Machine-learning estimates, not calculations

| formula | space group | system | method | remark | result |
|---|---|---|---|---|---|
| InGaZnO4 | P2/m | Al at a Zn site next to a Re atom occupying a Zn site, an ordered alloy | ML-HSE06 | shallow levels aren't counted | thermodynamic +4/+3 level above the valence band 1.4 eV |
| zinc-blende GaAs | - | nearest-neighbour configuration of one Na atom in an interstitial position and Sc occupying one Ga site | estimated HSE06 | - | binding energy (positive if they attract) (Sc_Ga(0) + Na_i(+1) → Sc_Ga–Na_i(+1)) 0.1 eV |
| silicon | - | Be substituting for Si next to interstitial Ni | ML-predicted HSE06 | - | association energy for Be_Si(-2) + Ni_i(0) + h⁺ → Be_Si–Ni_i(-1) 1.08 eV |
| monoclinic ZrO2 | - | nearest-neighbor pair of a Ta atom occupying a Zr site and As in place of one Zr atom | ML-estimated HSE06 | - | complex binding energy, As_Zr(+1) + Ta_Zr(+1) → As_Zr–Ta_Zr(+2) 0.06 eV |
| zinc(II) oxide | - | complex of an interstitial vanadium atom and oxygen-site iodine | ML-estimated DFT-HSE06 | shallow levels aren't counted | E(+1/+2) - E_VBM 2.48 eV |
| wurtzite AlN | - | Li interstitial and As occupying one N site side by side | ML-HSE06 | - | reaction energy gain for As_N(+1) + Li_i(+1) → As_N–Li_i(+2) -0.26 eV |
| SiGe, ordered as zinc blende (the real alloy is random) | - | Si vacancy paired with interstitial Cu | ML-predicted HSE06 | shallow levels aren't counted | transition level for 0/-1 relative to the VBM 0.45 eV |
| m-HfO2 | - | Cd_Hf-V_O pair | ML-predicted HSE06 | - | defect-pair binding energy for Cd_Hf(-2) + v_O(+2) → Cd_Hf–v_O(0) 1.9 eV |
| 4H-SiC | - | Mg_Si substitutional defect adjacent to the In-on-Si substitution | estimated HSE06 | shallow levels aren't counted | -1/-2 thermodynamic level (from VBM) 1.08 eV |
| θ-Al2O3 | - | single Mn atom replacing Al next to a single Hf atom replacing Al | estimated HSE06 | - | binding energy (attraction positive) for Hf_Al(+1) + Mn_Al(+1) → Hf_Al–Mn_Al(+2) -0.36 eV |
| ZnSe | - | -1 state of La_Zn with a neighbouring V_Zn, zinc-blende | surrogate HSE06 | - | rate-limiting migration barrier 1.85 eV |
| α-quartz SiO2 | - | nearest-neighbor pair of an O_i interstitial and a Be_i interstitial | ML-estimated HSE06 | shallow levels aren't counted | ε(0/-1) measured down from the conduction band edge 1.24 eV |
| SnO | - | Hf interstitial carrying total charge +2, tetragonal | estimated r2SCAN | - | long-range migration barrier 1.1 eV |
| zircon-type HfSiO4 | - | nearest-neighbor pair of Sn replacing a Si atom and a C_Hf substitution | ML-estimated HSE06 | - | binding energy (positive if they attract) (C_Hf(-3) + Sn_Si(-2) → C_Hf–Sn_Si(-5)) 0.71 eV |
| rhombohedral perovskite LaAlO3 | - | 1NN complex of Sc substituting for Al with substitutional In on the Al site | surrogate HSE06 | - | binding energy (Fermi level at the conduction band's bottom) 0.01 eV |
| HfZrO4 | Pc | Mg on Zr's site next to Si on Hf's site, an ordered alloy | estimated HSE06 | - | binding energy (positive if they attract) (between neutral defects) 1.31 eV |
| fluorite CaF2 | - | Ga_Ca-Na_Ca pair | ML-predicted HSE06 | - | neutral binding energy 6.79 eV |
| bulk hexagonal BN | - | nearest-neighbor pair of an extra, interstitial chromium atom and fluorine in place of one nitrogen atom | ML-HSE06 | shallow levels aren't counted | transition level above valence band (+2/+1) 1.6 eV |
| 2H-MoS2 | P63/mmc | Be-on-Mo substitution and the Ti_Mo substitutional defect side by side | ML-estimated HSE06 | shallow levels aren't counted | transition level above valence band (-2/-3) 1.19 eV |
| ZnS | F-43m | Zr migration by the vacancy mechanism, zinc-blende, on Zn's site, paired with a vacancy of Zn, charge -1 | surrogate HSE06 | - | kinetic barrier to long-range diffusion 1.66 eV |
| anatase TiO2 | I41/amd | La in place of one Ti atom paired with Mo replacing a Ti atom | ML-HSE06 | - | binding energy of the pair in charge state +1 0.22 eV |
| tetragonal SrTiO3 | - | W atom at an interstitial site carrying total charge +2 | ML-predicted r2SCAN | - | activation energy for migration 1.83 eV |
| alpha-quartz GeO2 | P3121 | Sn on the Ge sublattice in the first coordination shell of a single Mg atom replacing Ge | ML-HSE06 | - | binding energy when E_F lies at the conduction band's bottom 0.03 eV |
| β-Ga2O3 | - | Hf_Ga-P_O pair | ML-predicted HSE06 | - | charge-neutral pair binding energy 1.66 eV |
| rock-salt MgO | - | extra O atom between lattice sites and one Zn atom in place of a host Mg atom side by side | surrogate HSE06 | - | binding energy (positive if they attract) (Zn_Mg(+1) + O_i(0) → Zn_Mg–O_i(+1)) 0.3 eV |
| zinc-blende CdTe | - | nearest-neighbor pair of a fluorine atom occupying a tellurium site and bromine substituting for tellurium | ML-predicted HSE06 | - | binding energy (positive if they attract) (Fermi level at the conduction band's bottom) 0.59 eV |
| A-type La2O3 | - | extra Be atom between lattice sites immediately neighbouring a single N interstitial | ML-estimated HSE06 | shallow levels aren't counted | transition level above valence band (+3/+1) 2.12 eV |
| AlAs | F-43m | vacancy-mediated I diffusion, zinc-blende, on As's site, paired with a vacancy of As, charge -2 | estimated HSE06 | - | rate-limiting migration barrier 3.06 eV |
| tetragonal rutile SnO2 | - | Cl_O-Ga_Sn pair | estimated HSE06 | shallow levels aren't counted | transition level above valence band (+3/+1) 0.17 eV |
| zinc-blende InP | - | B_In-V_P pair | surrogate HSE06 | - | binding energy (Fermi level at the valence band's top) 0.45 eV |
| diamond | - | As on the C site next to Te substituting for C | ML-predicted HSE06 | - | fixed-charge binding energy (q = -1) 1.7 eV |
| In2O3 | Ia-3 | sodium hopping via vacancies, bixbyite, on In's site, paired with a vacancy of In, charge -5 | ML-r2SCAN | - | migration barrier 1.93 eV |